Estimated by a model fitted to DFT

Crystal  Method  Remark  Work of separation [J/m²]
Cu3Au(111) on ZrC(110) (rock salt structure)  ML-r²SCAN+rVV10  this method has passed no lab check, and failed one on pairs that react  3.52
Sr<sub>3</sub>SnO(100) deposited on TiAlN<sub>2</sub>(110) [rock salt (100)]  ML-r²SCAN+rVV10  -  0.96
Zr<sub>5</sub>Si<sub>3</sub>(10-10) deposited on Sb<sub>2</sub>Se<sub>3</sub>(100)  ML-r²SCAN+rVV10  this method failed a lab check: work of separation  2.7
LiO(11-20) deposited on BP(110)  ML-r²SCAN+rVV10  -  1.62
TaN(10-11) [P-62m] deposited on Rh(110)  ML-r²SCAN+rVV10  -  3.89
R-3m Y2C(0001) on Fm-3m ThN(100)  ML-r²SCAN+rVV10  -  1.38
Pm-3m SrHg(100) on I4/mcm Zr2Ni(211)  ML-r²SCAN+rVV10  -  2.29
Fm-3m CeO2(111) on I4/mmm Ca4Sb2O(001)  ML-r²SCAN+rVV10  -  0.95